We used a machine-learned model to estimate what the named method would give for every value below; these are not calculations or measurements. Some random noise has been added.

The estimated HSE06 prediction for the complex binding energy (neutral defects, positive means attraction) of a Ru–C defect pair (Ru_i–C_Ge) in α-germanium is 0.7 eV.
We report the estimated HSE06 capture energy (drop in energy on adding one neutral interstitial to the neutral cluster) for the defect in diamond cubic Si (Fd-3m) made by adding an interstitial Ni atom to a vacancy decorated with three As on adjacent substitutional sites as about 2.8 eV.
Estimated HSE06 puts the association energy (neutral defects, energy cost of separating the pair) for a pair made of Zn on a lattice site and a vanadium interstitial in diamond-cubic germanium (Fd3̄m, #227) at 1.76 eV.
Result for the defect in silicon (Si) made by adding an extra Ru atom between lattice sites to the dopant-decorated vacancy Mg3V (remark: all defects neutral), estimated HSE06 level, binding energy of the added interstitial: about 2.0 eV.
When Al on Si's site next to Sb on Si's site in diamond cubic Si (Fd-3m) is treated with estimated HSE06, the binding energy (isolated defects minus complex) for neutral defects is 1.88 eV.
With estimated HSE06, the capture energy (drop in energy on adding one neutral interstitial to the neutral cluster) for a single Ru interstitial added to the vacancy-centred Si4V cluster in diamond-cubic Ge (Fd-3m) is 5.10 eV.
For a cluster of one Al and one Sn substituted next to a vacancy in germanium (remark: all defects neutral), we find the estimated HSE06 total binding energy to be 1.4 eV.
Our estimated HSE06 estimate of the pair binding energy (neutral pair from neutral constituents, isolated defects minus complex) for the ruthenium–selenium complex (Ru_Si–Se_Si) in zinc-blende SiGe (long-range-ordered alloy) is about 1.6 eV.
Applied to Fe on Si's site next to Mn on Si's site in diamond cubic Si (Fd-3m), estimated HSE06 gives the Eb (isolated defects minus complex) for neutral pair from neutral constituents as 1.6 eV.
[estimated HSE06] The E$_{bind}$ for neutral pair from neutral constituents (energy released on pairing) for the Sc-Te pair ($\mathrm{Sc_{Si}}$–$\mathrm{Te_{Si}}$) in diamond cubic Si is 2.46 eV.
Estimated HSE06 association energy for neutral pair from neutral constituents (positive if bound) for Pt on Ge's site next to interstitial W in zinc-blende SiGe (F-43m, an ordered alloy): about 1.6 eV.
In the case of a vacant site bordered by two N and one P in substitutional positions in germanium (Ge) (remark: all defects neutral), the total cluster binding energy from estimated HSE06 is 4.99 eV.
